Estimates from a network trained on simulations for materials that may not exist (not calculations):

## Ti2B2O7 [C2/m]
ML-r²SCAN results
E_f: -2.91 eV atom⁻¹

## Zr2ZnAl [Cmmm]
ML-r²SCAN results
E_f: -0.35 eV atom⁻¹

## Cs2WBr4F2 [C2/m]
ML-r2SCAN+U results
E_f: -1.89 eV atom⁻¹

## ZrCoBN [P4/nmm]
ML-r²SCAN results
E_f: -1.10 eV atom⁻¹

## La5NS5 [C2/m]
ML-r²SCAN results
E_f: -2.28 eV atom⁻¹

## Y2Co3Pt [R-3m]
ML-r²SCAN results
E_f: -0.44 eV atom⁻¹

## MnAl6Ag2Sn [P4/mmm]
ML-r²SCAN results
E_f: 0.00 eV atom⁻¹

## BaCa2Al [P3m1]
ML-r²SCAN results
E_f: -0.10 eV atom⁻¹

## LaHCl2 [P6_3/mmc]
ML-rev-vdW-DF2 results
E_f: -2.00 eV atom⁻¹

## Hf3CdGe4Bi [P3m1]
ML-r²SCAN results
E_f: -0.38 eV atom⁻¹

## Nb2VTe2Se4 [P3m1]
ML-r2SCAN+rVV10 results
E_f: -0.77 eV atom⁻¹

## Ag16In8Fe8OSe31 [P1]
ML-HSEsol results
E_f: -0.43 eV atom⁻¹